Values estimated by a neural network for known or invented materials (not calculations)

| Formula | Space group | Method | Hole effective mass along the c axis [m₀] |
|---|---|---|---|
| C<sub>7</sub>H<sub>11</sub>NO<sub>7</sub> | P2<sub>1</sub> | ML-r2SCAN+rVV10 | 7 |
| RbCa<sub>7</sub>Ce<sub>7</sub>Bi<sub>2</sub>Br<sub>49</sub> | P1 | ML-r2SCAN+rVV10 | 6 |
| Pd<sub>2</sub>MnF<sub>11</sub> | Ibam | ML-r2SCAN+rVV10 | 7 |
| Nd4Y3ErI12 | C2/m | ML-r2SCAN+rVV10 | 3 |